Machine-learning estimates, not calculations

| Compound | Symmetry | System | Method | Remark | Result |
|---|---|---|---|---|---|
| anatase (TiO2) | - | first-neighbour pair formed by Fe at an interstitial site and the N interstitial | surrogate HSE06 | shallow levels aren't counted | (+4/+3) level measured from the valence band maximum 1.79 eV |
| 4H-SiC | - | complex of P at a Si site and the C vacancy | ML-HSE06 | shallow levels aren't counted | 0/-1 charge-state transition energy above the VBM 2.29 eV |
| α-Al2O3 | R-3c | Na at an Al site paired with a H interstitial | estimated HSE06 | shallow levels aren't counted | (0/-1) level measured from the valence band maximum 1.19 eV |
| zinc-blende GaAs | F-43m | Ta_Ga-V_As pair | ML-HSE06 | shallow levels aren't counted | E(0/-1) − E_VBM 1.01 eV |